crystal; space group; case; theory; remark; result
ditantalum pentoxide; #9; -; ML-DFT-r2SCAN; -; static relative permittivity 37.0
melt-quenched amorphous SiAlTaOxNy (Si:Al:Ta = 72:21:7, O:N = 88:12); -; -; ML-DFT-r2SCAN; a learned potential made the glass; estimated electronic gap counting tail states 3.40 eV
melt-quenched amorphous La₀.₄₇Hf₀.₄₂Pb₀.₁₁O₁.₆₅₅; -; -; ML-r²SCAN+rVV10; a learned potential made the glass; E_form -3.53 eV per atom
melt-quenched amorphous Ga₀.₅₂Zr₀.₄₈O₁.₇₄; -; -; ML-DFT-r2SCAN; a learned potential made the glass; static relative permittivity 17.0
Al3Sc(111) on ZnO(10−10) (wurtzite structure); -; -; ML-r²SCAN+rVV10 with HSE06 band edges; -; Schottky barrier height for electrons -0.32 eV
scandium(III) nitride; #225; Gaᵢ center, in the growth that favours it most; ML-r²SCAN with HSE06 band edges; further charges may be stable; midgap formation energy 4.95 eV
amorphous As22Ga28Ge12Se38; -; -; ML-r²SCAN+rVV10; a learned potential made the glass; dens. 4.88 g/cm3
filled skutterudite Ru₄BaAs₁₂; -; -; ML-DFT-r2SCAN; -; ΔHf -0.48 eV per atom
F-43m AlAs(100) on P-42m AgIn5Se8(001); -; -; ML-r²SCAN+rVV10; this method failed a lab check; work of separation per unit area 1.06 J/m^2
crystalline WNb/ZrO₂ interface; -; -; ML-DFT-r2SCAN; a learned potential made the glass; work per unit area to separate the interface without relaxation 3.29 J/m^2
Cu₂Zr; #191; -; ML-DFT-r2SCAN; -; ΔHf -0.12 eV per atom
Cu₂₆SiPt₈; #167; (011̄2) face; ML-DFT-r2SCAN; -; WF 4.86 eV
melt-quenched amorphous B₀.₇₈P₀.₂₂O₁.₇₂; -; -; ML-DFT-r2SCAN; a learned potential made the glass; static relative permittivity 3.96
rhombohedral RbPrSe₂(101̄1)/cubic SrZrO₃(110) interface; -; -; ML-r²SCAN+rVV10 with HSE06 band edges; 4f levels left out; VBO (RbPrSe₂ relative to SrZrO₃) 1.86 eV
Ru(N) alloy at 550 K; -; -; ML-DFT-r2SCAN; -; Gibbs free energy of grain boundary segregation -1.16 eV
Ti₄Sn₄Ge₃RuO₂₄; #102; -; ML-r²SCAN+U+rVV10; -; estimated energy gap 1.16 eV
C₁₀H₁₁GaRuO₂; #11; -; ML-r²SCAN+rVV10; -; conduction-band effective mass 4.8 m_e
scandium orthovanadate; #63; Co_Sc center; ML-r²SCAN with HSE06 band edges; further charges may be stable; ε(+/0) − Ev 1.27 eV
BiAg₃F₆; #14; -; ML-r²SCAN+rVV10; -; estimated energy gap 2.72 eV
In(101)/1L-SnO; -; -; ML-r²SCAN+rVV10 with HSE06 band edges; this method failed a lab check; Schottky barrier height for electrons 1.57 eV
Cu₂Ba₂O₃; #12; (311̄) face; ML-DFT-r2SCAN; -; surface energy 0.44 J/m^2
Cr5O12; Pbcn; -; ML-r²SCAN+U; -; conduction-band effective mass 9.5 m_e
Ca6SrNi2O9; I4mm; -; ML-PBEsol+U, on the structure from r²SCAN+U; -; ε_inf 4.61
CdFeInO4; Imma; -; ML-DFT-HSE06; -; estimated energy gap 2.93 eV
MgUTlBO6; Pbcm; -; ML-DFT-HSE06; -; ΔHf -2.61 eV per atom
In0.0625Al0.9375P/GaAs0.375P0.625 on GaAs(001); -; -; ML-HSE06+SOC; this method failed a lab check; VBO (In₀.₀₆₂₅Al₀.₉₃₇₅P relative to GaAs₀.₃₇₅P₀.₆₂₅) -0.71 eV
Ag₂Cu₄Zn₁₀Sc₂Ca₃; #115; -; ML-DFT-r2SCAN; -; Drude plasma frequency 4.25 eV
VZnGa2Ru3Rh; Imm2; -; ML-DFT-r2SCAN; without LO-TO splitting; ω_max(Γ) 275 cm^-1
InRbN₂; #2; -; ML-DFT-r2SCAN; -; estimated energy gap 0.97 eV
CdMgS (Cd fraction 0.1875)–InP heterointerface grown on GaAs(110); -; -; ML-HSE06+SOC; this method failed a lab check; VBO (Cd₀.₁₈₇₅Mg₀.₈₁₂₅S relative to InP) -2.01 eV
CdSe/In0.375Al0.625As0.8125Sb0.1875 on GaSb(001); -; -; ML-HSE06+SOC; this method failed a lab check; CBO (In₀.₃₇₅Al₀.₆₂₅As₀.₈₁₂₅Sb₀.₁₈₇₅ relative to CdSe) 0.58 eV
ScAs/diamond(111) contact; -; -; ML-r²SCAN with HSE06 band edges; this method failed a lab check; Schottky barrier height for electrons 4.00 eV